Estimated by a model fitted to DFT

crystal & symmetry & system & method & remark & result \\
\hline
polar orthorhombic HfO2 & - & Te substituting for O next to a Mn interstitial & surrogate HSE06 & shallow levels aren't counted & CBM-referenced depth of ε(+1/0) 2.29 eV \\
diamond cubic Si & Fd-3m & interstitial Mn next to interstitial N & estimated HSE06 & shallow levels aren't counted & ε(+1/0) measured down from the conduction band edge 0.54 eV \\
α-Al2O3 & - & Na atom occupying an Al site beside substitutional N on the O sublattice & estimated HSE06 & shallow levels aren't counted & depth of the +1/0 level below the CBM 5.93 eV \\